Surrogate-model predictions

wurtzite aluminum nitride, S_i migration, charge state +2
functional: ML-estimated DFT-HSE06
migration barrier: 1.74 eV

monoclinic zirconia, Sn_i migration, charge state +2
functional: ML-DFT-HSE06
migration barrier: 2.41 eV

bixbyite indium oxide, Zr_i migration, charge state +2
functional: ML-estimated DFT-r2SCAN
migration barrier: 1.74 eV

zircon-type hafnium silicate, Lu_i migration, charge state +1
functional: surrogate DFT-r2SCAN
migration barrier: 0.49 eV

anatase titanium dioxide, F_i migration, charge state +1
functional: ML-DFT-HSE06
migration barrier: 2.06 eV

cuprite cuprous oxide, P_i migration, charge state +3
functional: ML-DFT-r2SCAN
migration barrier: 1.03 eV

diamond-cubic carbon, vacancy-mediated Sc diffusion on the C sublattice, charge state -2
functional: ML-predicted DFT-HSE06
migration barrier: 8.6 eV

zinc-blende gallium antimonide, Sn_i migration, charge state 0
functional: surrogate DFT-r2SCAN
migration barrier: 0.73 eV

orthorhombic disilicon dinitride oxide, Pd_i migration, charge state +2
functional: ML-predicted DFT-HSE06
migration barrier: 0.76 eV

zinc-blende cadmium telluride, vacancy-mediated F diffusion on the Te sublattice, charge state +3
functional: ML-estimated DFT-r2SCAN
migration barrier: 1.1 eV

zircon-type ZrSiO4, Ta_i migration, charge state +2
functional: estimated DFT-HSE06
migration barrier: 0.56 eV

zinc-blende boron arsenide, Nb_i migration, charge state +1
functional: ML-estimated DFT-r2SCAN
migration barrier: 2.68 eV